Estimates, from a fitted model

For each compound: ML-estimated highest zone-center phonon frequency [cm⁻¹]; ML-estimated heat conductivity [W/mK]; ML-estimated formation energy [eV/atom]
PbSe16Br4 is 280 0.62 -0.12
Sc0.92CrFe0.08O3 is 700 5.0 -3.1
In0.1Si0.9Te is 450 1.6 -0.16
Rb3Sn2Br9 is 200 0.40 -1.4
AuNiC2 is 1400 20 0.34
NaGeAsHO4F is 1600 1.5 -1.8
Tl3YB4S12 is 960 0.8 -0.67
FeSm2AsO7 is 820 3.2 -2.7